Estimated by a model fitted to DFT

formula & functional & remark & work of separation [J/m²] \\
\hline
Fm-3m PaN (100)/P4/nmm Bi2OS2 (001) & ML-r2SCAN+rVV10 & this method failed a lab check: work of separation & 1.78 \\
C2/c PrNbO4(22-1) on Fd-3m Bi2Sn2O7(110) & ML-r2SCAN+rVV10 & - & 1.06 \\
Cmcm LaRh(010) on R32 Ni3Se2(10-11) & ML-r2SCAN+rVV10 & - & 1.49 \\
Pm-3n V3Si (100)/R-3m HgIn (11-20) & ML-r2SCAN+rVV10 & - & 2.47 \\
F-43m CdSe (110)/P-43n Ag3PO4 (110) & ML-r2SCAN+rVV10 & - & 0.79 \\
Imma Zn2SnO4 (100) [spinel (110)]/Fm-3m HfO2 (110) & ML-r2SCAN+rVV10 & - & 2.45 \\
P213 PdGa (111)/Fm-3m SrF2 (111) & ML-r2SCAN+rVV10 & this method failed a lab check: work of separation & 0.59 \\
Fm-3m Pd (111)/F-43m InP (110) & ML-r2SCAN+rVV10 & this method failed a lab check: work of separation & 2.58 \\
Fd-3m ZnAl2O4 (110)/Pnma LaLuO3 (001) & ML-r2SCAN+rVV10 & - & 2.59 \\
P4/mmm NbIr (101)/P6/mmm YCu5 (0001) & ML-r2SCAN+rVV10 & - & 4.04 \\
Pnnm Zr2Se (110)/Pnma Ni2Si (001) & ML-r2SCAN+rVV10 & - & 3.9 \\
Pm-3m LaPd3 (100)/Pna21 BiInO3 (100) & ML-r2SCAN+rVV10 & this method failed a lab check: work of separation & 1.9 \\